Surrogate-model predictions

Task: estimate the ML-r2SCAN+rVV10 result for a cubic LuRh₂(110)/fluorite-type PtIn₂(110) stack.
Answer: work of separation 2.84 J/m²

Task: estimate the ML-r2SCAN+rVV10 result for a tetragonal iron palladium (101)/cubic copper(I) chloride (110) stack (remark: this method failed a lab check: work of separation).
Answer: work of separation 1.11 J/m²

Task: estimate the ML-r2SCAN+rVV10 result for a cubic LaRh₂(100)/tetragonal SrCu₂O₂(101) stack (remark: this method failed a lab check: work of separation).
Answer: work of separation 2.04 J/m²

Task: estimate the ML-r2SCAN+rVV10 result for Sr(111) on CaZrO3(001) (orthorhombic perovskite structure) (remark: this method failed a lab check: a work of adhesion's change between two substrates).
Answer: work of separation 0.75 J/m²

Q: What does ML-r2SCAN+rVV10 give for a hexagonal Ta₅N₆(0001)/CaCu5-type YCo₅(0001) stack?
A: The work of separation is 4.21 J/m².

Q: What does ML-r2SCAN+rVV10 give for a c-BN(100)/trigonal calcium metaantimonate (101̄2) stack?
A: The work of separation is 2.85 J/m².

Task: estimate the ML-r2SCAN+rVV10 result for R32 Ni3S2(01-12) on P-4m2 AlInAs2(100) [zincblende (110)] (remark: this method failed a lab check: work of separation).
Answer: work of separation 1.45 J/m²

Q: What does ML-r2SCAN+rVV10 give for a tetragonal ditantalum silicide (112)/orthorhombic CsCuO(110) stack (remark: this method failed a lab check: work of separation)?
A: The work of separation is 1.08 J/m².

Q: What does ML-r2SCAN+rVV10 give for a cubic beryllium sulfide (111)B/rhombohedral Ge₄As₂Te₇(0001) stack?
A: The work of separation is 0.37 J/m².

Task: estimate the ML-r2SCAN+rVV10 result for I-43d Cu15Si4(100) on P6/mmm LaZn5(11-21).
Answer: work of separation 2.67 J/m²

Q: What does ML-r2SCAN+rVV10 give for a cubic niobium-germanium(111)/monoclinic vanadium pentoxide (001) stack (remark: this method failed a lab check: work of separation)?
A: The work of separation is 3.89 J/m².

Task: estimate the ML-r2SCAN+rVV10 result for an AlB2-type ThNi₂(0001)/cubic rubidium sulfide (111) stack (remark: this method failed a lab check: work of separation).
Answer: work of separation 0.65 J/m²

Q: What does ML-r2SCAN+rVV10 give for a WC-type zirconium monotelluride (101̄1)/cubic hafnium dodecaboride (110) stack?
A: The work of separation is 3.54 J/m².

Task: estimate the ML-r2SCAN+rVV10 result for a cubic iridium(100)/tetragonal cadmium germanium arsenide (100) stack (remark: this method failed a lab check: work of separation).
Answer: work of separation 3.48 J/m²

Task: estimate the ML-r2SCAN+rVV10 result for a hexagonal Ti₂AlC(0001)/tetragonal rubidium tetrafluoroaluminate (001) stack (remark: this method failed a lab check: work of separation).
Answer: work of separation 0.05 J/m²

Task: estimate the ML-r2SCAN+rVV10 result for a chalcopyrite silver aluminum telluride (101)/rock-salt sodium iodide (110) stack.
Answer: work of separation 0.31 J/m²